These notes report only estimates from a machine-learned model of what the named methods would give, not calculations or measurements. Some random noise has been added.

When interstitial Ag at the interface of Si(111) with an overlayer of ErBi (remark: an idealized interface) is treated with ML-estimated r²SCAN, the interfacial segregation energy (energy at the preferred interface site, taking the semiconductor interior as zero) is -3.0 eV.
Applied to PdGa (relaxed from COD 8103055) on Si(110) with a single Sn atom replacing Si at the interface (remark: an idealized interface), ML-estimated r²SCAN gives the dopant segregation energy (best interface site relative to the semiconductor interior, negative if the interface is preferred) as -0.4 eV.
In the ML-estimated r²SCAN description of the Pd interstitial where Er<sub>3</sub>Si<sub>5</sub> meets Ge(100) (remark: an idealized interface), the energy of segregation (dopant at the optimal interface site minus dopant in the semiconductor) is about -2.44 eV.
With the ML-estimated r²SCAN functional, the best-site segregation energy for the N interstitial at the plane of contact between Pt<sub>3</sub>Si (cementite type) and SiGe(100) (remark: an idealized interface) works out to -2.25 eV.
At the ML-estimated r²SCAN level, the segregation energy per dopant atom for an interface between Hf<sub>2</sub>Si and Ge(100) containing an interstitial Al atom (remark: an idealized interface) is about -2.65 eV.
For the Cl_i defect at the interface of Si(100) with an overlayer of Hf<sub>3</sub>Ge<sub>2</sub> (U3Si2 type) (remark: an idealized interface), we find the ML-estimated r²SCAN segregation energy (dopant energy at the best interface site minus that inside the semiconductor) to be -3.9 eV.
Method: ML-estimated r²SCAN; property: interface segregation energy (lowest-energy interface site minus semiconductor bulk site); structure: Ge on the Si sublattice sitting between the La (fcc) film and the Si(100) surface (remark: an idealized interface); value: about -0.2 eV.
Based on ML-estimated r²SCAN, the segregation energy (best interface site versus semiconductor bulk, negative values favour pile-up) for the Zr interstitial at the interface of Nb on Ge(111) (remark: an idealized interface) is estimated at -3.2 eV.
For the In-on-Si substitution at the interface of CaGe<sub>2</sub> on Si(111) (remark: an idealized interface), the best-site segregation energy (interface minus semiconductor interior) at the ML-estimated r²SCAN level of theory is about -0.61 eV.
In the case of the Te-on-Si substitution at the boundary between Si(100) and a film of WB (remark: an idealized interface), the interface segregation energy from ML-estimated r²SCAN is -1.8 eV.
As for an interstitial Sc atom sitting between the Zr<sub>3</sub>In film and the Si(100) surface (remark: an idealized interface), the energy of segregation (dopant at the optimal interface site minus dopant in the semiconductor) with ML-estimated r²SCAN comes out at -2.6 eV.
Our ML-estimated r²SCAN estimate of the segregation energy per dopant atom for substitutional Al located at the Ge(100)/Hf<sub>5</sub>Si<sub>3</sub> boundary (remark: an idealized interface) is -0.8 eV.
The energy of segregation (dopant at the optimal interface site minus dopant in the semiconductor) for an interface between alpha-FeSi<sub>2</sub> and Ge(100) containing an interstitial Au atom (remark: an idealized interface), according to ML-estimated r²SCAN, is -3.1 eV.
If you need the interface segregation energy for an interstitial Nb atom at the Nb<sub>3</sub>Ge/Si(100) interface (remark: an idealized interface), ML-estimated r²SCAN gives -2.5 eV.
For the N_i defect at the interface of Ni<sub>3</sub>Si on Ge(110) (remark: an idealized interface), we find the ML-estimated r²SCAN best-site segregation energy (interface minus semiconductor interior) to be about -1.63 eV.
